Throughout this document, values are a machine-learned model's estimates of what the named functional would produce, not calculations or measurements. Some random noise has been added.

Method: ML-estimated HSE06; property: interstitial-to-cluster binding energy; structure: an extra H atom between lattice sites attached to a cluster of two S substituted next to a vacancy in germanium (remark: all defects neutral); value: about 2.1 eV.
For Fe at a site normally held by Ge with the Nb_i defect as its nearest neighbour in SiGe, ordered as zinc blende (the real alloy is random), the neutral-pair binding energy expected from ML-estimated HSE06 is 2.2 eV.
For a system consisting of the N-on-Si substitution in the first coordination shell of a single Ta interstitial in silicon, the ML-estimated HSE06 defect binding energy (pair and separate parts all uncharged, positive means bound) is about 2.2 eV.
Estimated pair binding energy (neutral charge states, negative if unbound) for the Cr interstitial in the first coordination shell of B on the Ge sublattice in SiGe (F-43m) (ML-estimated HSE06): 1.1 eV.
The ML-estimated HSE06 functional places the vacancy-dopant cluster binding energy (amount by which the neutral cluster lies below all its isolated neutral parts) for a single P3AlV defect in germanium at 4.6 eV.
System: an interstitial Na atom bound to a monovacancy with two As substituted in its first shell in Si (Fd-3m); functional: ML-estimated HSE06; trap binding energy (last interstitial only, all species neutral, positive if trapped): about 2.27 eV.
In the ML-estimated HSE06 description of Ge (Fd-3m) containing Pd at an interstitial site attached to a cluster of two Sb substituted next to a vacancy (remark: all defects neutral), the interstitial trapping energy is 2.57 eV.
For the Li_Si substitutional defect and one H atom in place of a host Ge atom in adjacent positions in the SiGe (F-43m) lattice, the pair dissociation energy (energy needed to split the neutral pair into isolated neutral defects) at the ML-estimated HSE06 level of theory is 2.04 eV.
ML-estimated HSE06 predicts the pair binding energy for the nearest-neighbour configuration of the Bi-on-Ge substitution and Pt on the Ge sublattice in germanium (remark: all defects neutral) to be 1.0 eV.
Modelling the C_i defect bound to a vacancy with four In on neighbouring lattice sites in germanium with ML-estimated HSE06, one finds that the incremental binding energy (separate cluster and interstitial minus the combined complex, all neutral) is 2.9 eV.
